At the ML-r2SCAN+rVV10 with HSE06 band edges level, N on Sb's site in KSb (P21/c) (in the growth that favours it most) (remark: further charges may be stable) shows a defect formation energy at mid-gap of 2.69 eV.
At the ML-r2SCAN with HSE06 band edges level, a Sn_i center in tetragonal MgSnP2 (I-42d) (in the growth that favours it most) (remark: further charges may be stable) shows a defect formation energy at mid-gap of 3.15 eV.
At the ML-r2SCAN with HSE06 band edges level, a H_i center in orthorhombic Rb2Li14Pb3O14 (Immm) (in the growth that favours it most) (remark: further charges may be stable) shows a defect formation energy at mid-gap of 0.41 eV.
According to an ML model of the study of a defect (r2SCAN, against HSE06's band edges), an Au_Mg center in monoclinic MgBe2S3 (Cc) (remark: further charges may be stable) has a ΔE_f of the defect at midgap under optimal growth conditions for its formation of 0.56 eV.